NaSr2SbAs2O5 (space group #2) was studied in ML-r2SCAN+rVV10, where its predicted energy band gap equals 1.88 eV.
LaBa2O4Br (space group #160) was studied in ML-r²SCAN (remark: without LO-TO splitting), where its top zone-centre optical mode equals 674 1/cm.